{"compound": "amorphous Si54La46 oxynitride with 16% N", "method": "ML-r2SCAN", "remark": "a learned potential made the glass", "predicted band gap including tail states [eV]": 3.62}
{"compound": "Zr3Si2Se2", "space_group": "C2/m", "method": "ML-HSE06", "predicted band gap [eV]": 0.00}
{"compound": "NbFe2B6", "space_group": "P21/c", "system": "neutral Fe vacancy, Fe-rich", "method": "ML-r2SCAN", "formation enthalpy [eV]": 1.82}
{"compound": "rhenium dioxide trifluoride", "space_group": "P2_1/c", "system": "(001) surface, from the bulk band edges", "method": "ML-r2SCAN+rVV10", "ionization energy [eV]": 9.58}
{"compound": "Y2Sb3Pt5S5", "space_group": "Pca2_1", "method": "ML-r2SCAN", "modulus of elasticity in shear [GPa]": 41.8}
{"compound": "ZrW2(111) deposited on CuPN2(110)", "method": "ML-r2SCAN+rVV10 with HSE06 band edges", "remark": "this method failed a lab check", "n-type Schottky barrier height [eV]": 1.87}
{"compound": "NiHf2Si", "space_group": "P2_1/m", "method": "ML-r2SCAN", "modulus of elasticity in shear [GPa]": 80}
{"compound": "In2CaNa5RbAs4", "space_group": "Immm", "method": "ML-r2SCAN+rVV10 and PBEsol+U", "ε∞": 9.8}
{"compound": "NiFeGe4", "space_group": "I4/mcm", "system": "(112) surface", "method": "ML-r2SCAN", "workfunction [eV]": 4.52}
{"compound": "a-Si0.71Ta0.21Al0.08O1.401N0.443", "method": "ML-r2SCAN", "remark": "a learned potential made the glass", "predicted band gap including tail states [eV]": 2.61}
{"compound": "AlSb/In0.625Al0.1875Ga0.1875As on ZnTe(001)", "method": "ML-HSE06 + SOC", "remark": "this method failed a lab check", "valence band lineup (AlSb measured from In0.625Al0.1875Ga0.1875As) [eV]": 0.28}
{"compound": "BaNbSbO6", "space_group": "P-31c", "system": "Ti on Nb's site", "method": "ML-HSE06", "remark": "further charges may be stable", "charge-state transition level (0/-) referenced to the VBM [eV]": 1.25}
{"compound": "In0.125Ga0.875N/Al0.875Ga0.125N on GaN(10−10)", "method": "ML-HSE06 + SOC", "remark": "this method failed a lab check", "valence band lineup (In0.125Ga0.875N measured from Al0.875Ga0.125N) [eV]": 0.65}
{"compound": "interface between Lu0.6La0.4O1.29N0.14 and Si3Ge", "method": "ML-r2SCAN with hybrid band edges", "remark": "a learned potential made the glass; this method failed a lab check", "electron barrier height [eV]": 1.80}
{"compound": "Au5Sn/4H-SiC(000-1) Schottky contact", "method": "ML-r2SCAN with HSE06 band edges", "remark": "this method failed a lab check", "n-type Schottky barrier height [eV]": 1.24}
{"compound": "amorphous Te7Ge77S16", "method": "ML-r2SCAN with HSE06's shift", "remark": "a learned potential made the glass; this method failed a lab check", "predicted E_Tauc [eV]": 0.39}
{"compound": "face-centered cubic magnesium", "system": "Co at infinite dilution", "method": "ML-r2SCAN", "heat of solution ΔH_sol from the pure element [eV]": 0.80}
{"compound": "In6Se7", "space_group": "P21/m", "system": "N on Se's site, in the growth that favours it most", "method": "ML-r2SCAN+rVV10 with HSE06 band edges", "remark": "further charges may be stable", "defect formation enthalpy with the Fermi energy at midgap [eV]": 2.43}
{"compound": "a-Lu0.67Si0.33O1.013N0.434", "method": "ML-r2SCAN", "remark": "a learned potential made the glass", "DC dielectric constant": 13.9}
{"compound": "ZnP2(001)/NaInS2(10-14) heterojunction", "method": "ML-r2SCAN+rVV10 with HSE06 band edges", "valence band lineup (ZnP2 measured from NaInS2) [eV]": 1.27}
{"compound": "crystalline NbYN2 gate electrode on HfO2", "method": "ML-r2SCAN", "remark": "a learned potential made the glass", "rigid work of separation [J m⁻²]": 2.42}
{"compound": "NiPd", "space_group": "I41/amd", "system": "(103) surface", "method": "ML-RPBE", "oxygen adsorption energy calculated with the RPBE functional [eV]": 0.52}
{"compound": "Sb(0001)/brookite-type TiO2(110) stack", "method": "ML-r2SCAN+rVV10 with HSE06 band edges", "n-type Schottky barrier height [eV]": 0.55}
{"compound": "PtRb2Se2", "space_group": "Immm", "method": "ML-r2SCAN+rVV10", "modulus of elasticity in shear [GPa]": 18.0}